Compound, Method, VBM of ZnSiN2 relative to SrSnO3 [eV]
ZnSiN2 (010) [Pna2_1]/SrSnO3 (010) [Pnma] junction, ML-r2SCAN+rVV10 with HSE06 band edges, 1.07